an ML model of the study of adsorption in HSE06+D4 (starting from r2SCAN's structures) gives the (100) surface of barium zirconium oxide (BaZrO3) (Pnma, no. 62) an E_ads of OH (HSE06+D4) of 0.95 eV.
ML-HSE06+SOC predicts that In0.6875Ga0.3125P/GaAs on InP(001) (remark: this method failed a lab check) has a VBO (In0.6875Ga0.3125P − GaAs) of -0.48 eV.